Machine-learning estimates

With ML-r²SCAN+rVV10, we obtain for Pr3CBr5 (C2/c, No. 15) an energy of the next conduction band above the lowest one of 0.0 eV.